Properties predicted by machine learning for materials that may not exist.

ML-r2SCAN predicts that Sr9NbAl9Sb2Pt6O42 (P-421c) has an ε_elec from r2SCAN of 4.14.
ML-r2SCAN gives C26H46O4 (P-1, No. 2) an ε_elec from r2SCAN of 2.49.